Estimates from a network trained on simulations for known or invented materials (not first-principles results).

Si₃Os(SO₂)(CN)₄·H₂O (P1̄), (001)-oriented surface, from the bulk band edges / ML-HSE06 / ionization energy: 6.72 eV
MgInVO4 (C2/m), (40-1) surface, from the bulk band edges / ML-r2SCAN+U / ionization energy: 4.73 eV
Ca2NiN3 (P-1), (001) surface, from the bulk band edges / ML-HSE06 / ionization energy: 3.08 eV
MgSnAs₂ (I4̄2d), (001)-oriented surface, from the bulk band edges / ML-r2SCAN+rVV10 / ionization energy: 5.44 eV